# A fitted model's guesses for real and hypothetical materials (not simulated directly)

We ran an ML model of a dielectric-dependent hybrid + SOC on β-Ga1.5In0.5O3/β-Al1.25In0.5Ga0.25O3, strained to β-Ga2O3 (001) (remark: this method failed a lab check) and found that its electron barrier from the first layer into the second is 0.77 eV.
When Pb0.5Sr0.5HfO3/Ba0.5Ca0.5Hf0.75Ge0.25O3, strained to Ba0.5Pb0.5TiO3 (001) is calculated with an ML model of a dielectric-dependent hybrid + SOC (remark: this method failed a lab check), the electron barrier from the first layer into the second is 1.06 eV.
We ran an ML model of a dielectric-dependent hybrid + SOC on BiScO3/Pb0.5Ba0.5SnO3, strained to LaScO3 (001) (remark: this method failed a lab check) and found that its electron barrier from the first layer into the second is -1.06 eV.
We ran an ML model of a dielectric-dependent hybrid + SOC on PbTi0.5Sn0.5O3/PbHfO3, strained to LaYO3 (001) (remark: this method failed a lab check) and found that its electron barrier from the first layer into the second is 0.50 eV.
We ran an ML model of a dielectric-dependent hybrid + SOC on β-Al0.5In0.25Ga1.25O3/β-In0.5Al1.5O3, strained to β-AlGaO3 (001) (remark: this method failed a lab check) and found that its electron barrier from the first layer into the second is 0.59 eV.
When Sr0.5Pb0.5ZrO3/Ba0.5Sr0.5ZrO3 on PrScO3(001) is calculated with an ML model of a dielectric-dependent hybrid + SOC (remark: this method failed a lab check), the electron barrier from the first layer into the second is 0.02 eV.
We ran an ML model of a dielectric-dependent hybrid + SOC on β-Ga1.75In0.25O3/β-Al0.25In0.5Ga1.25O3, strained to β-Al0.75Ga1.25O3 (001) (remark: this method failed a lab check) and found that its electron barrier from the first layer into the second is -0.06 eV.
We ran an ML model of a dielectric-dependent hybrid + SOC on β-Al0.75In0.25GaO3/β-Al1.5In0.25Ga0.25O3 on β-Al1.5In0.5O3(010) (remark: this method failed a lab check) and found that its electron barrier from the first layer into the second is 0.46 eV.
When Ba0.5Sr0.5Zr0.25Sn0.75O3/BaSn0.5Ti0.5O3 on SrTiO3(001) is calculated with an ML model of a dielectric-dependent hybrid + SOC (remark: this method failed a lab check), the electron barrier from the first layer into the second is 0.00 eV.
We ran an ML model of a dielectric-dependent hybrid + SOC on BaTi0.75Hf0.25O3/NaNbO3, strained to SrTiO3 (001) (remark: this method failed a lab check) and found that its electron barrier from the first layer into the second is -0.21 eV.
When KTaO3/NaSbO3, strained to LSAT (001) is calculated with an ML model of a dielectric-dependent hybrid + SOC (remark: this method failed a lab check), the electron barrier from the first layer into the second is -0.90 eV.
We ran an ML model of a dielectric-dependent hybrid + SOC on LaLuO3/KNbO3, strained to Ba0.5Sr0.5Sn0.25Ge0.75O3 (001) (remark: this method failed a lab check) and found that its electron barrier from the first layer into the second is -3.94 eV.